Values estimated by a neural network for real and hypothetical materials (not first-principles results):

1. MgBe3P8 (space group P2_1): ML-DFT-r2SCAN r2SCAN-calculated ε_inf 9
2. Be3Hg8O11 (space group Cc): ML-DFT-r2SCAN r2SCAN-calculated ε_inf 5.8
3. Ba24Zr5VO36 (space group P-1): ML-DFT-HSE06 ion-clamped dielectric constant 3.8
4. La7MgWO20 (space group P21/m): ML-r2SCAN+U and HSE06 ion-clamped dielectric constant 4.2
5. La4Na5Si4O16F (space group I-4): ML-r2SCAN and HSE06 ion-clamped dielectric constant 2.9
6. Ni2SiO4 (space group Fd-3m): ML-DFT-r2SCAN ion-clamped dielectric constant 4.1
7. In2CdSiN4 (space group I-42m): ML-DFT-r2SCAN r2SCAN-calculated ε_inf 6.4
8. TlH2PO4 (space group P-1): ML-r2SCANh ion-clamped dielectric constant 2.9
9. TiCd7Sb2O14 (space group Cmc21): ML-r2SCANh ion-clamped dielectric constant 4.4
10. Ta3Fe7O18 (space group P312): ML-DFT-HSE06 ion-clamped dielectric constant 5.1
11. Rh2MnO4 (space group Fd-3m): ML-DFT-HSE06 ion-clamped dielectric constant 5.9
12. TlCaVO4 (space group Pnma): ML-DFT-r2SCAN r2SCAN-calculated ε_inf 4.1